Surrogate-model predictions

crystal & symmetry & case & functional & remark & result \\
\hline
monoclinic ZrO2 & - & substitutional Ag on the Zr site and a single O vacancy on neighbouring sites & ML-predicted HSE06 & shallow levels aren't counted & transition level above valence band (0/-1) 1.54 eV \\
polar orthorhombic HfO2 & - & first-neighbour pair formed by a single La atom replacing Hf and Na occupying one Hf site & ML-estimated HSE06 & - & pair binding energy (La_Hf(-1) + Na_Hf(-1) → La_Hf–Na_Hf(-2)) 0.38 eV \\
α-Al2O3 & - & first-neighbour pair formed by interstitial N and Sc at a site normally held by Al & ML-predicted HSE06 & - & binding energy of the 0 complex 0.4 eV \\
silicon & - & interstitially diffusing Sc carrying total charge +1 & surrogate r2SCAN & - & diffusion barrier 1.56 eV \\
4H-SiC & P63mc & nearest-neighbor pair of antimony in place of one silicon atom and antimony on the silicon site & ML-estimated HSE06 & shallow levels aren't counted & +2/+1 level below the conduction band minimum 0.19 eV \\
wurtzite ZnO & - & single H interstitial directly beside a single F interstitial & ML-HSE06 & - & E_B (neutral) 3.02 eV \\
C & Fd-3m & Mg on C's site next to interstitial vanadium (V, which isn't a vacancy) & ML-DFT-HSE06 & - & binding energy (positive if they attract) (between neutral defects) 6.53 eV \\
bulk hexagonal BN & - & C_N substitutional defect and the F_N substitutional defect side by side & estimated HSE06 & shallow levels aren't counted & +1/0 level, VBM-referenced 3.62 eV \\
α-quartz SiO2 & P3221 & S_O-Sc_Si pair & ML-predicted HSE06 & shallow levels aren't counted & transition level above valence band (+4/+3) 0.11 eV \\
In2O3 & - & vacancy-mediated Sr_In (V_In partner) carrying total charge -4, bixbyite & surrogate HSE06 & - & kinetic barrier to long-range diffusion 2.31 eV \\
Ge & Fd-3m & interstitial Au atom [+1], diamond-cubic & ML-estimated r2SCAN & - & hopping barrier for long-range diffusion 0.2 eV \\
orthorhombic Si2N2O & - & P on Si's site next to interstitial K & ML-estimated HSE06 & shallow levels aren't counted & thermodynamic +2/0 level above the valence band 3.42 eV \\
HfZrO4 & Pc & Ga_Zr-In_Hf pair, an ordered alloy & estimated HSE06 & - & binding energy (positive if they attract) (Ga_Zr(+1) + In_Hf(0) → Ga_Zr–In_Hf(+1)) 0.82 eV \\
cubic Y2O3 & Ia-3 & Ga on the Y sublattice next to a vacancy left by a missing Y atom & surrogate HSE06 & shallow levels aren't counted & ε(0/-1) above the valence band maximum 1.92 eV \\
CdTe & F-43m & vacancy-mediated Se diffusion, zinc-blende, on Te's site, paired with a vacancy of Te, charge 0 & ML-estimated r2SCAN & - & long-range migration barrier 1.62 eV \\
WSe2 & - & +2 state of Hf_int, bulk 2H & surrogate r2SCAN & - & activation energy for migration 1.73 eV \\
zinc-blende GaAs & - & single Sr atom replacing Ga immediately neighbouring a single Ga interstitial & ML-estimated HSE06 & - & binding energy (positive if they attract) (Sr_Ga(-1) + Ga_i(+1) → Sr_Ga–Ga_i(0)) 0.64 eV \\
AlAs & - & interstitial Pd atoms [0], zinc-blende & surrogate r2SCAN & - & rate-limiting migration barrier 0.48 eV \\
β-Ga2O3 & - & Si_Ga-Cl_i complex & ML-predicted HSE06 & - & binding energy with pair and constituents neutral 1.04 eV \\
hexagonal GaN & - & nearest-neighbor pair of a niobium atom occupying a gallium site and boron substituting for gallium & surrogate HSE06 & - & energy lowering upon pairing, B_Ga(0) + Nb_Ga(0) → B_Ga–Nb_Ga(0) 0.3 eV \\